Output of a DFT surrogate (not simulated directly)

When Mg–La–Hf–O glass (28.3 at.% Mg, 12.6 at.% La, 4 at.% Hf and 55.2 at.% O) is calculated with ML-r2SCAN with HSE06's shift (remark: a learned potential made the glass; this method failed a lab check), the estimated optical gap E_opt from Tauc extrapolation is 5.14 eV.

When the β-(Al0.75In0.25)2O3/β-(Al0.75Ga0.25)2O3 heterojunction, (−201) orientation, at the in-plane lattice constant of β-Ga2O3 is calculated with an ML model of a dielectric-dependent hybrid with spin–orbit coupling (remark: this method failed a lab check), the valence band discontinuity ΔEv (positive if higher in β-Al1.5In0.5O3) is 0.32 eV.

We ran ML-HSE on BaN4Ta2 (P2_1) and found that its ion-clamped dielectric constant is 5.12.

We ran ML-r2SCAN+rVV10 on Br2FrRe3S4 (P2_1/c) and found that its effective mass (holes) is 5.7 m_e.

When In4SnS8 (R3m) is calculated with ML-HSEsol (remark: without LO-TO splitting), the highest optical phonon frequency at Γ is 362 1/cm.

When Cr2MoO8 (Cmm2) is calculated with ML-r2SCAN+U, the K0 is 41.8 GPa.

When the Cu–Al antisite pair in Al2Cu2FeO11Pd3 (Pna2_1) (charge: 0) is calculated with ML-r²SCAN, the site-exchange energy for two neighboring atoms is 0.30 eV.

When Gd3GeH2N3O (Cmc2_1) is calculated with ML-HSE, the estimated E_gap is 2.93 eV.

We ran ML-DD-RSH-CAM on a Be antisite on the Ge site in BeCu2GeS4 (I-42m) (remark: further charges may be stable) and found that its (0/-) defect level above the top of the valence band is 0.57 eV.

When emplectite (BiCuS2) is calculated with ML-r²SCAN, the ion-clamped dielectric constant is 13.2.

We ran ML-r2SCAN+rVV10 on LiAlSi(110) [F-43m] on a Ni2Si(001) [Pnma] substrate (remark: this method failed a lab check) and found that its work of separation is 2.69 J/m2.

When Y4MgCd3In2 (P4/mmm) is calculated with ML-r2SCAN+rVV10, the K0 is 62 GPa.

When ordered ScSi0.5Ge1.5B3O10 (P-1) is calculated with ML-r²SCAN, the electron effective mass is 7.0 m_e.

We ran ML-r2SCAN with HSE06's shift on Si–K–B–Ti–O glass (14.6 at.% Si, 14.1 at.% K, 7.1 at.% B, 5.8 at.% Ti and 58.4 at.% O) (remark: a learned potential made the glass; this method failed a lab check) and found that its estimated optical gap E_opt from Tauc extrapolation is 4.65 eV.

When CoMg2O6W (P2_1/c) is calculated with ML-HSE, the estimated E_gap is 3.40 eV.

When PdTe(10-10) [P6_3/mmc] on ZnF2(100) [P4_2/mnm] is calculated with ML-r2SCAN+rVV10 with HSE06 band edges (remark: this method failed a lab check), the electron Schottky barrier is 1.62 eV.

When GaTi3N4 (P-6m2) is calculated with ML-r²SCAN, the estimated E_gap is 0.00 eV.

When a Sr3Tc/a-Al2O3 stack is calculated with ML-r²SCAN (remark: a learned potential made the glass; this method failed a lab check), the effective gate work function φm,eff is 3.26 eV.

We ran ML-r2SCAN+rVV10 on Mg–Ta–Zr–Al–O glass (12.2 at.% Mg, 10 at.% Ta, 7.4 at.% Zr, 7.4 at.% Al and 63 at.% O) (remark: a learned potential made the glass) and found that its formation energy per atom is -3.19 eV/atom.

We ran ML-r²SCAN on CaNZr3 (Pm-3m) and found that its electrical resistivity at 300 K is 41.0 micro-ohm cm.

When Cs2RbPb2I7 (I4/mmm) is calculated with ML-r2SCAN+rVV10, the effective mass (holes) is 0.288 m_e.

We ran ML-r2SCAN+rVV10 on CaEr4O18W3Zr (P-31c) and found that its formation energy from the elements is -3.29 eV/atom.

When GaNbRu2 (P4/mmm) is calculated with ML-r²SCAN, the formation energy from the elements is -0.48 eV/atom.

We ran ML-r²SCAN on Ni11Ru5(112) (P4/mmm) and found that its surface energy γ is 2.31 J/m2.